Formula, Symmetry, Theory, Mean phonon frequency [cm-1]
lanthanum bismuth selenide LaBiSe3, No. 62, ML-r2SCAN+rVV10, 110
zinc beryllium telluride ZnBeTe2, No. 33, ML-r²SCAN, 199